These calculated values have been blurred a little, so none is exact.

The approximate DFT-r2SCAN prediction for the segregation energy normalised per defect of the Cu Σ13(510) GB (structure 2) with S substituted for Cu at the tight site is about -1.53 eV.
At the approximate DFT-r2SCAN level, the segregation energy normalised per defect for a Σ7 (123) boundary in tungsten with fluorine occupying interstitial position 1 is -4.02 eV.
System: a Σ3(111) CSL boundary in W hosting fluorine in interstitial void no. 1; functional: approximate r2SCAN (VASP, on a learned potential's structure, coarse mesh); segregation energy normalised per defect: about -2.5 eV.
In approximate DFT-r2SCAN, the segregation energy normalised per defect associated with a Σ13(134) grain boundary in W with H in hole 2 is -0.7 eV.
Question: For a Σ7(123) grain boundary in W with N in hole 1, what is the segregation energy normalised per defect in approximate DFT-r2SCAN? Answer: about -2.52 eV.
The entry for a Σ9(221) grain boundary in Cu with S for its roomy atom records the approximate DFT-r2SCAN segregation energy normalised per defect as -0.40 eV.
The predicted segregation energy normalised per defect for a Σ9(221) boundary in rhodium with oxygen segregated to interstitial site 1, using approximate r2SCAN (VASP, on a learned potential's structure, cutoff ev: 450, mesh ang: 32, semicore: True), is -1.0 eV.
Result for a Σ5(310) grain boundary in Cu with S in hole 1 and O in hole 3, approximate LDA (Quantum ESPRESSO, on a learned potential's structure, mesh ang: 42) level, segregation energy normalised per defect: about -1.2 eV.
For the segregation energy normalised per defect for a Σ5(310) Mo GB with S_Mo at the loose site in a cell enlarged by a factor of 2, the approximate DFT-r2SCAN value is -1.76 eV.
We report the approximate r2SCAN (VASP, mesh ang: 45) segregation energy normalised per defect for a Σ27(115) grain boundary in Co with H at interstitial sites 1 and 3 and substitutional Si at the tight site as -0.68 eV.
Approximate r2SCAN (VASP, cutoff ev: 450, mesh ang: 32) | the P-doped Co Σ11(113) GB (tight substitutional site) | segregation energy normalised per defect | 0.03 eV
Result for a Σ3 (111) twin boundary in molybdenum with oxygen replacing the host atom at one spacious site per 2 boundary unit cells, approximate r2SCAN (Ansatz, on a learned potential's structure, coarse mesh) level, segregation energy normalised per defect: -2.03 eV.
For a system consisting of a Σ3(111) grain boundary in Cu with C in hole 2 and C in hole 3 and its roomy atom taken out and its tight atom taken out, in a 3-fold cell, the approximate r2SCAN (Ansatz, relaxing) segregation energy normalised per defect is about -0.54 eV.
Q: What is the approximate r2SCAN (Ansatz, relaxing) segregation energy normalised per defect for a Σ5(310) grain boundary in Mo with C in hole 2 and C for its roomy atom, in a 2-fold cell? A: -0.30 eV.
Checked the approximate DFT-r2SCAN segregation energy normalised per defect for Mo Σ3(110) twist GB with B_i (site 1) + B_i (site 2) and got about -1.51 eV.
Entry for a 2-fold supercell of the Σ7(123) GB in Mo with O_Mo at the tight site: approximate DFT-r2SCAN segregation energy normalised per defect = -2.13 eV.
For a Σ11(332) grain boundary in Mo with S in hole 2, the segregation energy normalised per defect at the approximate DFT-r2SCAN level of theory is -2.8 eV.
The approximate r2SCAN (VASP, on a learned potential's structure, coarse mesh) data give the segregation energy normalised per defect for the Σ5(210) CSL boundary of Cu (cell enlarged 2-fold) hosting C in interstitial cavity 1 as -1.35 eV.
